Output of a DFT surrogate for real and hypothetical materials (not calculations).

Calculations on Sr8PIBr3N3 in No. 166 with ML-r2SCAN+rVV10 shifted to the HSE06 gap yield an onset of direct absorption at 10 per μm of 3.21 eV.

Calculations on CaIn2GaSn in No. 99 with ML-r2SCAN yield a Debye temperature of 169 K.